Estimates, from a fitted model

compound | ML-estimated band gap [eV]
KI0.92Br0.08 [#225] is 5.93
TlIn3P2Se2 is 1.22
Ba2.9Pr0.1Sb2.33Se8Sn0.67 is 1.04
Ga0.31Sb1.69Te0.3 is 0.43
CrIn2FeO6 is 1.88
Se0.1S0.9O2 is 3.58
thallium bismuth telluride (Tl0.6Bi1.4Te3) [#166] is 0.22
Sr2Sb1.95P0.05O7 is 4.35